ML estimates for possibly hypothetical materials (not first-principles results)

ML-r2SCAN+SOC predicts that C5H16N2O11S2U (space group P-1, triclinic) has a r2SCAN gap with the coupling of 2.33 eV. ML-r2SCAN+SOC predicts that SrTi4Pb3O12 (space group P1, triclinic) has a r2SCAN gap with the coupling of 2.24 eV. ML-r2SCAN+SOC gives SrLu2O4 (space group Pnma, orthorhombic) a r2SCAN gap with the coupling of 4.05 eV. ML-r2SCAN+SOC predicts that SrZr2F10 (space group C2/c, monoclinic) has a r2SCAN gap with the coupling of 6.78 eV. ML-r2SCAN+SOC predicts that C4H8GeO8 (space group P21/c) has a r2SCAN gap with the coupling of 5.38 eV. ML-r2SCAN+SOC gives Sr4Sb2S (space group I-42d, tetragonal) a r2SCAN gap with the coupling of 1.43 eV. ML-r2SCAN+SOC predicts that C18H10Ba2P4O12 (space group C2/m) has a r2SCAN gap with the coupling of 3.27 eV. ML-r2SCAN+SOC predicts that GeSeS (space group Cmmm, orthorhombic) has a r2SCAN gap with the coupling of 1.02 eV. ML-r2SCAN+SOC predicts that KTlO3 (space group C2/c) has a r2SCAN gap with the coupling of 1.20 eV. ML-r2SCAN+SOC predicts that NaSrCoH6 (space group F-43m, cubic) has a r2SCAN gap with the coupling of 2.49 eV. ML-r2SCAN+SOC predicts that Sn2MoO5 (space group P21/c, monoclinic) has a r2SCAN gap with the coupling of 1.81 eV. ML-r2SCAN+SOC gives ZnCu2ICl3 (space group Pa-3, cubic) a r2SCAN gap with the coupling of 1.64 eV. ML-r2SCAN+SOC predicts that RbGeF3 (space group P21/m, monoclinic) has a r2SCAN gap with the coupling of 4.51 eV. ML-r2SCAN+SOC predicts that Rb2Li2SiSeS3 (space group P21) has a r2SCAN gap with the coupling of 3.66 eV. ML-r2SCAN+SOC gives Rb2CaSnBr6 (space group Fm-3m, cubic) a r2SCAN gap with the coupling of 3.30 eV. ML-r2SCAN+SOC gives cubic double perovskite Cs2AgSbI6 a r2SCAN gap with the coupling of 0.48 eV. ML-r2SCAN+SOC predicts that C10H10BrO5P (space group P-1, triclinic) has a r2SCAN gap with the coupling of 3.10 eV. ML-r2SCAN+SOC predicts that LiBa2FeS4 (space group P-4) has a r2SCAN gap with the coupling of 1.23 eV. ML-r2SCAN+SOC gives Sr3CaTh2O8 (space group Pmna) a r2SCAN gap with the coupling of 4.07 eV. ML-r2SCAN+SOC predicts that ZrGeHB (space group Pmc21, orthorhombic) has a r2SCAN gap with the coupling of 0.24 eV. ML-r2SCAN+SOC gives NaLi2Tl3O3 (space group P2/c, monoclinic) a r2SCAN gap with the coupling of 1.38 eV. ML-r2SCAN+SOC predicts that Lu2Si2O7 (space group Pnma, orthorhombic) has a r2SCAN gap with the coupling of 5.52 eV. ML-r2SCAN+SOC predicts that CaWSe4 (space group I41/a) has a r2SCAN gap with the coupling of 1.08 eV. ML-r2SCAN+SOC predicts that Ba2CaSb2 (space group P-3m1, trigonal) has a r2SCAN gap with the coupling of 0.47 eV.